compound  symmetry  system  theory  result
Ca2ZrF8  P-421c  (111) surface, from the bulk band edges  ML-hybrid DFT (HSE06)  ionization potential 10.57 eV
Ga5InCu  No. 123  -  ML-DFT (r2SCAN)  plasma frequency 8.62 eV